ML-r2SCAN predicts that B$_{3}$O$_{6}$Sb (space group Pa-3) has an elastic stiffness constant C$_{11}$ of 42 GPa.
ML-r2SCAN predicts that Ta$_{2}$O$_{5}$ (tantalum pentoxide) (space group C2/c) has an elastic stiffness constant C$_{11}$ of 280 GPa.
ML-r2SCAN predicts that AlBaPt$_{2}$Zn$_{2}$ (space group P-3m1) has an elastic stiffness constant C$_{11}$ of 152 GPa.
ML-r2SCAN predicts that CuGa$_{3}$Sr$_{4}$ (space group P4/mmm) has an elastic stiffness constant C$_{11}$ of 57 GPa.
ML-r2SCAN gives F$_{7}$PrSn (space group P2$_{1}$) an elastic stiffness constant C$_{11}$ of 74 GPa.
ML-r2SCAN predicts that GePdSn$_{2}$Sr (space group I4mm) has an elastic stiffness constant C$_{11}$ of 101 GPa.
ML-r2SCAN predicts that Ga$_{3}$Ti$_{4}$W (space group I4/mmm) has an elastic stiffness constant C$_{11}$ of 254 GPa.
ML-r2SCAN gives BBi$_{7}$La$_{28}$Si$_{21}$Y$_{5}$ (space group I4/mmm) an elastic stiffness constant C$_{11}$ of 111 GPa.
ML-r2SCAN gives La$_{2}$Pb$_{2}$S$_{7}$ (space group C2/m) an elastic stiffness constant C$_{11}$ of 70 GPa.
ML-r2SCAN predicts that AsHfSn (space group P4/nmm) has an elastic stiffness constant C$_{11}$ of 169 GPa.
ML-r²SCAN+rVV10 predicts that C$_{2}$H$_{12}$Cl$_{2}$N$_{8}$O$_{10}$Ba (space group P-1) has an elastic stiffness constant C$_{11}$ of 35 GPa.
ML-r2SCAN gives Br$_{7}$Cu$_{14}$Ni$_{11}$Rh (space group P4/nmm) an elastic stiffness constant C$_{11}$ of 130 GPa.
ML-r2SCAN gives Cr$_{6}$Sn$_{6}$Tb (space group P6/mmm) an elastic stiffness constant C$_{11}$ of 164 GPa.
ML-r2SCAN predicts that Ir$_{2}$SnTi (space group I4/mmm) has an elastic stiffness constant C$_{11}$ of 324 GPa.
ML-r²SCAN+rVV10 predicts that AgBMg$_{2}$S$_{2}$SeTe (space group P2$_{1}$) has an elastic stiffness constant C$_{11}$ of 88 GPa.
ML-r²SCAN+U predicts that CoMg$_{3}$O$_{8}$ (space group P6$_{3}$mc) has an elastic stiffness constant C$_{11}$ of 268 GPa.